Formula & Space group & System & Theory & Remark & Result \\
\hline
thallium iron selenide (TlFe₂Se₃) & P2₁/m & - & ML-r2SCAN and HSE06 & - & index of refraction 2.88 \\
EuThSi6Ru3C & P-6m2 & - & ML-r2SCAN meta-GGA & - & imaginary part of the dielectric constant due to interband transitions at 1.25 eV 19.6 \\
YGe(111) contact to LiNbO₃(112̄0) & - & - & ML-r2SCAN+rVV10 with HSE06 band edges & this method failed a lab check & p-type SBH 4.49 eV \\
BaLaCl5 & P-1 & - & ML-r2SCAN meta-GGA & - & r2SCAN Eg w/o SOC 4.33 eV \\
SbPTe₃ & P2 & at 300 K & ML-r2SCAN+rVV10 & - & κL at 100 nm grain size 0.85 W/(m·K) \\
YCuAg₂Sn₂Sb₂P & Cmmm & - & ML-r2SCAN+rVV10 & - & imaginary part of the dielectric constant due to interband transitions at 5 eV 6.65 \\
C6H14Mo2N2O8S4Zn & P21 & - & ML-r2SCAN+rVV10 shifted to the HSE06 gap & - & direct absorption onset at α = 10 μm⁻¹ 3.78 eV \\
barium calcium cadmium phosphide (BaCaCdP₂) & Cmc2₁ & at 300 K & ML-r2SCAN+rVV10 & - & phonon thermal diffusivity Dph 1.76 mm²/s \\
Ra₂SrAs₂O₆ & P6₃/mmc & - & ML-r2SCAN shifted to the HSE06 gap & - & Abbe number (νd) 33.0 \\
Ac4GaTe3 & Cmmm & - & ML-r2SCAN+rVV10 & - & reflectance at 650 nm 30.6 % \\
Y₅PSe₄ & Immm & - & ML-r2SCAN meta-GGA & - & elastic stiffness constant C12 27 GPa \\
junction between Al₀.₉₃₇₅Ga₀.₀₆₂₅As₀.₁₈₇₅Sb₀.₈₁₂₅ and In₀.₀₆₂₅Ga₀.₉₃₇₅As₀.₈₁₂₅P₀.₁₈₇₅, pseudomorphic on InP(001) & - & - & ML-HSE06 + SOC & - & predicted band gap of Al₀.₉₃₇₅Ga₀.₀₆₂₅As₀.₁₈₇₅Sb₀.₈₁₂₅ 1.20 eV \\